Estimates, from a fitted model

# ML-estimated incompressibility [GPa]; ML-estimated volume per atom [Å³]
Fe0.59Mn0.41: 125 12.21
B₂PtO₄: 219 9.06
InMoFe: 153 16.12
Sr0.0121Ca0.0689Mg0.069Al1.9Fe2.925Si3O12 (Ia-3d): 177 9.60
CeTa₂Cl₂O₈: 58 16.47
CeGa₃: 81 20.9
Cs2KAlF6 (Fm-3m): 35.8 17.90
HfC₀.₃₅₆₇O₀.₅₁₃₃: 242 12.76